At the ML-r2SCAN with HSE06 band edges level, N-terminated diamond(001) covered by Mo (remark: this method failed a lab check) shows an electron barrier of 3.33 eV.